compound	symmetry	functional	estimated bandgap energy [eV]
Ba2Ca2B4C15	Fddd	ML-DFT-r2SCAN	0.00
monoclinic Ag2 Np1 Rb2 Te4	P21	ML-r2SCAN+rVV10	0.43
orthorhombic As1 Te3 Y4	Cmmm	ML-r2SCAN+rVV10	0.00
monoclinic ordered HfAs0.75P0.25	Pm	ML-DFT-r2SCAN	0.00
Bi2PS	R-3m	ML-r2SCAN+rVV10	0.00
monoclinic La6 Li2 N12 Se3	C2	ML-DFT-r2SCAN	1.02
hexagonal Ag1 Si2 Y2	P6/mmm	ML-DFT-r2SCAN	0.00
tetragonal In3 Mn1 Rh4	P4/mmm	ML-DFT-r2SCAN	0.00
orthorhombic Bi2 In4 Sc6 W9 Y3	Cmcm	ML-DFT-r2SCAN	0.00
Ba2MoO5	Ama2	ML-DFT-r2SCAN	2.76
tetragonal Al5 Co1 V4	P4/mmm	ML-DFT-r2SCAN	0.00
cubic La1 Mg3 Ni4 O12	Im-3	ML-r2SCAN+U	0.00